Compound  Functional  Remark  n-SBH [eV]
film of CoPt(001) on polar orthorhombic ZrO₂(210)  ML-r2SCAN+rVV10 with HSE06 band edges  this method failed a lab check  1.68